We used a machine-learned model to estimate what the named method would give for every value below; these are not calculations or measurements. Some random noise has been added.

Question: For the nearest-neighbour configuration of a single Sc atom replacing Si and Li on the Si sublattice in SiGe, ordered as zinc blende (the real alloy is random), what is the binding energy (separated minus paired, all defects neutral) in ML-estimated HSE06? Answer: 2.65 eV.
Entry for one Zn atom in an interstitial position at an interface site in the TiCu2Al/Si(110) stack (remark: an idealized interface): ML-estimated r2SCAN interfacial segregation energy = -2.6 eV.
ML-estimated r2SCAN predicts the segregation energy (dopant energy at the best interface site minus that inside the semiconductor) for an interstitial Hf atom located at the Si(001)/Mo3Ga boundary (remark: an idealized interface) to be about -2.62 eV.
In this work, the neutral-state binding energy for a complex of interstitial S and interstitial Ta at nearest-neighbour separation in silicon at the ML-estimated HSE06 level is 0.5 eV.
The ML-estimated r2SCAN functional places the segregation energy (negative when the best interface site is more stable than a site inside the semiconductor) for interstitial B at the interface of Si(110) with an overlayer of VGe2 (CrSi2 type) (remark: an idealized interface) at about -3.78 eV.
What does ML-estimated r2SCAN give for the interfacial dopant segregation energy of substitutional Bi at the plane of contact between Ca5Ge3 and Ge(001) (remark: an idealized interface)? -1.23 eV.
Based on ML-estimated r2SCAN+rVV10, the interfacial work of separation (both surfaces relaxed, impurity retained by the one that binds it more strongly) for the Na(110)/Sn-ended Zr2SnC(0001) (211 MAX structure) interface after the addition of O at an areal density of 5.6 nm^-2 (remark: this method has passed no lab check, and failed one on pairs that react) is estimated at about 1.0 J/m².
In this work, the pair binding strength (energy by which the neutral pair lies below its separate neutral constituents) for P occupying one Ga site in the first coordination shell of La occupying one Ga site in zinc-blende GaAs at the ML-estimated HSE06 level is about 0.6 eV.
Turning to a complex of the H-on-F substitution and the Cu interstitial at nearest-neighbour separation in CaF2 (Fm-3m), the ML-estimated HSE06 neutral binding energy (referenced to the two isolated neutral defects, positive if pairing is favoured) amounts to 5.0 eV.
The interstitial trapping energy (energy before capture minus energy after, neutral charge states throughout) obtained with ML-estimated HSE06 for one Au atom in an interstitial position added to a cluster of one Al substituted next to a vacancy in germanium is 4.4 eV.
The predicted binding energy (separated minus paired, all defects neutral) for a complex of a single Na interstitial and one Sn atom in place of a host Si atom at nearest-neighbour separation in SiGe, ordered as zinc blende (the real alloy is random), using ML-estimated HSE06, is 0.01 eV.
Note on Mo(110) on TaN(001) (rock salt structure) with Cl impurities at 1.0e15 cm⁻² where the two meet (remark: not checked against measurements): work of separation with ML-estimated r2SCAN is 0.8 J/m².
For LaAlO3(10-10) (rhombohedral perovskite structure) covered first with Si at an areal density of 2.9 nm^-2 and then with Mo(110) (remark: this method failed a lab check: a work of adhesion's change between two substrates), the work of separation after relaxation at the ML-estimated r2SCAN+rVV10 level of theory is 1.41 J/m2.
Using ML-estimated r2SCAN+rVV10, we find that the film-substrate work of separation (including relaxation, with the impurity remaining on the surface where it is more stable) for the Y(0001)/Mo-ended CuAl2-type Mo2B(001) interface after the addition of Cl at 0.62 monolayer coverage (remark: this method has passed no lab check, and failed one on pairs that react) is 1.20 J/m².
For reference, the ML-estimated HSE06 pair dissociation energy (energy needed to split the neutral pair into isolated neutral defects) for the Ru_i defect with Al at an interstitial site as its nearest neighbour in Si is 1.26 eV.
Checked the ML-estimated r2SCAN impurity-modified work of separation for a film of Mo(110) on Mo-ended CuAl2-type Mo2B(001) with Mg at a dose of 1.1e15 cm^-2 at the interface (remark: not checked against measurements) and got 2.6 J/m².
